Values estimated by a neural network for known or invented materials (not calculations).

- AlPSb (Sb fraction 0.3125)/AlGaAs (Al fraction 0.5) heterojunction (substrate: AlAs0.75P0.25(001)): ML-HSE06 + spin-orbit coupling (remark: this method failed a lab check) conduction band offset ΔE_c (positive if lower in AlP0.6875Sb0.3125) 0.4 eV
- Si0.71875Ge0.28125/Si0.03125Ge0.96875 on Si(001): ML-HSE06 + spin-orbit coupling (remark: this method failed a lab check) conduction band offset ΔE_c (positive if lower in Si0.71875Ge0.28125) 0.3 eV
- InAsP (P fraction 0.9375)/AlAsSb (Sb fraction 0.75) heterojunction (substrate: InP(001)): ML-HSE06 + spin-orbit coupling (remark: this method failed a lab check) conduction band offset ΔE_c (positive if lower in InAs0.0625P0.9375) 0.6 eV
- Si0.1875Ge0.6875Sn0.125/GeSn (Sn fraction 0.125) heterojunction (substrate: Si(001)): ML-HSE06 + spin-orbit coupling (remark: this method failed a lab check) conduction band offset ΔE_c (positive if lower in Si0.1875Ge0.6875Sn0.125) 0.0 eV
- InAlAs (In fraction 0.3125)/In0.1875Al0.8125As0.75Sb0.25 heterojunction (substrate: GaAs(001)): ML-HSE06 + spin-orbit coupling (remark: this method failed a lab check) conduction band offset ΔE_c (positive if lower in In0.3125Al0.6875As) -0.1 eV
- GaAs0.5P0.5/Si on GaP(001): ML-HSE06 + spin-orbit coupling (remark: this method failed a lab check) conduction band offset ΔE_c (positive if lower in GaAs0.5P0.5) -0.6 eV
- HgCdTe (Hg fraction 0.375)/HgMgTe (Hg fraction 0.5) heterojunction (substrate: ZnTe(001)): ML-HSE06 + spin-orbit coupling (remark: this method failed a lab check) conduction band offset ΔE_c (positive if lower in Hg0.375Cd0.625Te) 0.3 eV
- In0.1875Ga0.8125As0.25Sb0.75/CdS on ZnTe(110): ML-HSE06 + spin-orbit coupling (remark: this method failed a lab check) conduction band offset ΔE_c (positive if lower in In0.1875Ga0.8125As0.25Sb0.75) -0.4 eV
- GaAsSb (Sb fraction 0.625)/Hg0.125Zn0.375Mg0.5S0.125Te0.875 heterojunction (substrate: In0.325Ga0.675As(110)): ML-HSE06 + spin-orbit coupling (remark: this method failed a lab check) conduction band offset ΔE_c (positive if lower in GaAs0.375Sb0.625) 0.2 eV
- AlP/GaAs0.1875P0.1875Sb0.625 heterojunction (substrate: InP(001)): ML-HSE06 + spin-orbit coupling (remark: this method failed a lab check) conduction band offset ΔE_c (positive if lower in AlP) 0.4 eV
- InAs/GaAs0.1875Sb0.8125 on InAs(110): ML-HSE06 + spin-orbit coupling (remark: this method failed a lab check) conduction band offset ΔE_c (positive if lower in InAs) 0.6 eV
- InGaAs (In fraction 0.875)/CdSSe (Se fraction 0.5625) heterojunction (substrate: GaSb(001)): ML-HSE06 + spin-orbit coupling (remark: this method failed a lab check) conduction band offset ΔE_c (positive if lower in In0.875Ga0.125As) 0.4 eV
- AlAsSb (Sb fraction 0.125)/CdS heterojunction (substrate: InP(110)): ML-HSE06 + spin-orbit coupling (remark: this method failed a lab check) conduction band offset ΔE_c (positive if lower in AlAs0.875Sb0.125) -0.9 eV
- ZnCdS (Zn fraction 0.5)/Al0.5625Ga0.4375As0.5625P0.4375 heterojunction (substrate: GaAs(001)): ML-HSE06 + spin-orbit coupling (remark: this method failed a lab check) conduction band offset ΔE_c (positive if lower in Zn0.5Cd0.5S) 0.5 eV
- GaAs/Al0.375Ga0.625As on AlAs0.4375P0.5625(001): ML-HSE06 + spin-orbit coupling (remark: this method failed a lab check) conduction band offset ΔE_c (positive if lower in GaAs) 0.2 eV
- In0.5625Ga0.4375P0.25Sb0.75/Al0.5Ga0.5As0.375Sb0.625 heterojunction (substrate: GaSb(001)): ML-HSE06 + spin-orbit coupling (remark: this method failed a lab check) conduction band offset ΔE_c (positive if lower in In0.5625Ga0.4375P0.25Sb0.75) 0.4 eV